Machine-learning estimates, not calculations

## garnet Y3Al5O12, diffusing Re interstitials [+3]
estimated r2SCAN results
long-range migration barrier: 1.42 eV

## ZrO2 in P21/c, 0 state of Ru in interstitial configuration, monoclinic
surrogate r2SCAN results
hopping barrier for long-range diffusion: 2.51 eV

## TiO2 in P42/mnm, Cr interstitial [+2], rutile
ML-estimated r2SCAN results
migration barrier: 1.76 eV

## SiC in P63mc, substitutional In on the C sublattice diffusing with a C vacancy in charge state +1, 4H
ML-predicted r2SCAN results
diffusion barrier: 6.77 eV

## bixbyite Sc2O3, -4 state of Be_Sc + V_Sc complex
ML-predicted HSE06 results
migration energy: 1.99 eV

## BeO, As_int carrying total charge +3, wurtzite
ML-estimated r2SCAN results
long-range migration barrier: 1.93 eV

## zinc-blende GaP, 0 state of Si on the P site paired with a P vacancy
ML-r2SCAN results
migration energy: 2.82 eV

## Ge in Fd-3m, C on Ge moving with a neighbouring V_Ge with charge +1, diamond-cubic
estimated r2SCAN results
migration enthalpy: 2.22 eV

## InP, vacancy-mediated Al_In (V_In partner) in charge state -3, zinc-blende
surrogate r2SCAN results
migration enthalpy: 2.19 eV

## LaAlO3 in R-3c, diffusing Au interstitials [-1], rhombohedral
ML-predicted r2SCAN results
hopping barrier for long-range diffusion: 1.07 eV

## fluorite CaF2, +3 state of the Ga interstitial
ML-estimated HSE06 results
migration energy: 1.86 eV

## Al2O3 in R-3c, diffusing Cl interstitials in charge state +3, corundum
ML-r2SCAN results
migration barrier: 2.79 eV

## AlAs in F-43m, C on As moving with a neighbouring V_As carrying total charge -2, zinc-blende
surrogate r2SCAN results
migration barrier: 2.94 eV

## HfO2, Y on Hf moving with a neighbouring V_Hf, q = -5, monoclinic
surrogate r2SCAN results
migration barrier: 2.88 eV

## C in Fd-3m, vacancy-mediated Si diffusion, diamond-cubic, on C's site, paired with a vacancy of C, charge +2
surrogate HSE06 results
diffusion barrier: 8.62 eV

## Ga2O3, He atom at an interstitial site in the 0 charge state, β-phase
ML-estimated HSE06 results
migration energy: 0.52 eV